Learned estimates of DFT results:

Compound  Theory  Remark  n-SBH [eV]
Pd13Te3(100) (Fd-3m) deposited on Cu3NbS4(100) (P-43m)  ML-r2SCAN+rVV10 with HSE06 band edges  this method failed a lab check  1.04
Ni2Si(001) (Pnma) deposited on Te4O9(0001) (R-3)  ML-r2SCAN+rVV10 with HSE06 band edges  this method failed a lab check  0.67
Pt(111) (Fm-3m) deposited on AcBr3(10-11) (P6_3/m)  ML-r2SCAN+rVV10 with HSE06 band edges  this method failed a lab check  2.54
Ni3B(010) (Pnma) deposited on Si(111) (Fd-3m)  ML-r2SCAN+rVV10 with HSE06 band edges  this method failed a lab check  0.53
Ag3Sn(100) (Pmmn) deposited on HfO2(001) (P4_2/nmc)  ML-r2SCAN+rVV10 with HSE06 band edges  this method failed a lab check  1.69
ScSb(100) (Fm-3m) deposited on MgGeO3(110) (C2/c)  ML-r2SCAN+rVV10 with HSE06 band edges  this method failed a lab check  0.25
NdCd(100) (Pm-3m) deposited on YNiBi(110) (F-43m)  ML-r2SCAN+rVV10 with HSE06 band edges  this method failed a lab check; 4f levels left out  0.22
SrPd2(110) (Fd-3m) deposited on RbNdO2(0001) (R-3m)  ML-r2SCAN+rVV10 with HSE06 band edges  this method failed a lab check; 4f levels left out  3.43
Al(100) (Fm-3m) deposited on BaSi2O5(100) (Pnma)  ML-r2SCAN+rVV10 with HSE06 band edges  this method failed a lab check  3.66
MgB2(0001) (P6/mmm) deposited on AlGaN2(010) (Pmc2_1) [wurtzite (10-10)]  ML-r2SCAN+rVV10 with HSE06 band edges  this method failed a lab check  1.92
La(0001) (P6_3/mmc) deposited on BaF2(110) (Fm-3m)  ML-r2SCAN+rVV10 with HSE06 band edges  this method failed a lab check  1.43
FePt(101) (P4/mmm) deposited on AlF3(01-12) (R-3c)  ML-r2SCAN+rVV10 with HSE06 band edges  this method failed a lab check  3.20